Estimated by a model fitted to DFT

3C-SiC, Li_Si–V_Si complex, q = +1; ML-estimated r2SCAN; energy barrier for diffusion (excluding formation): 4.62 eV
monoclinic HfO2 [P21/c], nearest-neighbour pair of the Ti_Hf substitutional defect and a single Ag atom replacing Hf; ML-estimated HSE06 (remark: shallow levels aren't counted); thermodynamic charge transition level (-1/-2) from the valence band: 1.74 eV